Machine-learning estimates, not calculations

Within surrogate r²SCAN+rVV10, P-421c Pd4Se(110) deposited on Pnma PtSi(101) is found to have a work of separation of 3.68 J/m².
Within surrogate r²SCAN+rVV10, Pm-3m MgAu(100) on P4132 Ta3Al2C(100) is found to have a work of separation of 3.21 J/m².
Within surrogate r²SCAN+rVV10, Fm-3m Ni(100) deposited on P42/mnm CoGa3(100) is found to have a work of separation of 3.75 J/m².
Within surrogate r²SCAN+rVV10, Fm-3m NdSe(100) deposited on P-3m1 PtTe2(0001) is found to have a work of separation of 0.92 J/m².
P21/m ZrTe3(001) deposited on P-62m Pt2Ge(10-10) was studied in surrogate r²SCAN+rVV10, where its work of separation equals 1.05 J/m².
I4/mmm In(110) deposited on Fddd TiSi2(010) was studied in surrogate r²SCAN+rVV10, where its work of separation equals 1.61 J/m².
Within surrogate r²SCAN+rVV10, Pt3Sn(111) in contact with RuO2(101) (remark: this method has passed no lab check, and failed one on pairs that react) is found to have a work of separation of 1.73 J/m².
I4/mcm Cr5B3(101) deposited on Fm-3m Al(110) was studied in surrogate r²SCAN+rVV10, where its work of separation equals 4.07 J/m².
Pm-3m LaPb3(110) deposited on P63/mmc Zr(0001) was studied in surrogate r²SCAN+rVV10, where its work of separation equals 2.33 J/m².
Within surrogate r²SCAN+rVV10, Fm-3m Cu(110) deposited on P3221 CaIr2P2(10-10) (remark: this method failed a lab check: work of separation) is found to have a work of separation of 2.12 J/m².
Cmc21 ZrGeTe4(010) deposited on P4mm BaTiO3(110) was studied in surrogate r²SCAN+rVV10, where its work of separation equals 0.42 J/m².
Within surrogate r²SCAN+rVV10, Au(111) in contact with VN(001) (remark: this method has passed no lab check, and failed one on pairs that react) is found to have a work of separation of 1.51 J/m².
Pm-3m Pd3Sn(111) deposited on R3m Sb2TeSe2(0001) was studied in surrogate r²SCAN+rVV10 (remark: this method failed a lab check: work of separation), where its work of separation equals 0.87 J/m².
Fd-3m Mg2GeO4(111) deposited on I41/amd ScPO4(100) was studied in surrogate r²SCAN+rVV10, where its work of separation equals 1.89 J/m².
Within surrogate r²SCAN+rVV10, Fd-3m MgCu2(110) on P3121 GaPO4(10-12) (remark: this method failed a lab check: work of separation) is found to have a work of separation of 1.99 J/m².
Pm-3n Mo3Si(111) deposited on Pnma ZrGe(001) was studied in surrogate r²SCAN+rVV10, where its work of separation equals 3.52 J/m².
Within surrogate r²SCAN+rVV10, Zn(0001) in contact with ZnTiO3(0001) (remark: this method failed a lab check: a work of adhesion's change between two substrates) is found to have a work of separation of 0.97 J/m².
Pnma Co2Si(001) deposited on I4/mmm Sr4P2O(001) was studied in surrogate r²SCAN+rVV10 (remark: this method failed a lab check: work of separation), where its work of separation equals 1.65 J/m².
Within surrogate r²SCAN+rVV10, P6222 TaGe2(10-10) deposited on Cmcm YGe3(010) is found to have a work of separation of 2.54 J/m².
Pnma PbBr2(101) on P42/mnm NiF2(100) was studied in surrogate r²SCAN+rVV10, where its work of separation equals 0.42 J/m².
Within surrogate r²SCAN+rVV10, Cmcm Hf3AlN(010) deposited on Fm-3m YH2(111) is found to have a work of separation of 2.27 J/m².
Pnma BeAl2O4(100) deposited on P42/mnm MgF2(101) was studied in surrogate r²SCAN+rVV10, where its work of separation equals 1.59 J/m².
Pm-3m Ti3AlN(100) deposited on P-3m1 TiS2(0001) was studied in surrogate r²SCAN+rVV10 (remark: this method failed a lab check: work of separation), where its work of separation equals 2.13 J/m².
Within surrogate r²SCAN+rVV10, Pnma GeS(001) deposited on P-1 HfZrO4(001) [baddeleyite (001)] is found to have a work of separation of 0.6 J/m².
Within surrogate r²SCAN+rVV10, Pnnm CrB4(100) deposited on Pnma PtSi(100) is found to have a work of separation of 3.75 J/m².
Pm-3m TmTl(100) deposited on P6/mmm AlB2(10-11) was studied in surrogate r²SCAN+rVV10, where its work of separation equals 2.79 J/m².
Im-3m Nb(110) deposited on R-3m RbLuSe2(10-14) was studied in surrogate r²SCAN+rVV10 (remark: this method failed a lab check: work of separation), where its work of separation equals 1.05 J/m².
Within surrogate r²SCAN+rVV10, Fm-3m CdO(100) deposited on Ibam Ba2ZnBi2(010) is found to have a work of separation of 0.87 J/m².
Pm-3m ThTe(110) on R-3m KLaO2(10-14) was studied in surrogate r²SCAN+rVV10 (remark: this method failed a lab check: work of separation), where its work of separation equals 0.96 J/m².
Fm-3m Ca(111) deposited on Fdd2 Y3Ge5(010) was studied in surrogate r²SCAN+rVV10, where its work of separation equals 1.58 J/m².
Within surrogate r²SCAN+rVV10, P6/mmm NdGa2(10-11) deposited on R-3m SrSn2As2(0001) is found to have a work of separation of 1.03 J/m².
P63/mmc Re(10-10) on Cmcm BaPd(010) was studied in surrogate r²SCAN+rVV10, where its work of separation equals 2.16 J/m².